# Surrogate-model predictions for known or invented materials (not calculations)

Compound  Symmetry  Theory  Hole effective mass m<sub>h</sub>* [m_0]
CrO<sub>2</sub>Br<sub>2</sub>  P2<sub>1</sub>/c  ML-r²SCAN+rVV10  5.2